These calculated values have been blurred a little, so none is exact

approximate HSE06 predicts that migration of the N interstitial in AlAs (1- charge state) has a migration barrier (in all three dimensions) of 1.62 eV. approximate HSE06 gives a defect pair of Te on a lattice site and Ga on a lattice site in Si a transition level above valence band (+1/0) of 0.61 eV. approximate HSE06 gives S migration by the interstitial mechanism in SnO in P4/nmm (tetragonal, charge 0) a migration barrier (within the (0 0 1) plane) of 1.61 eV. approximate r2SCAN predicts that vacancy-assisted diffusion of substitutional Mn on Nb sites in Nb has a migration barrier (in all three dimensions) of 0.43 eV.